Estimated by a model fitted to DFT

With ML-estimated HSE06, we obtain for the Ni–Cr complex (Ni_i–Cr_i) in rutile titania (No. 136) an E_b (isolated defects minus complex) for Fermi level at the host's own trapped hole's level of -0.17 eV.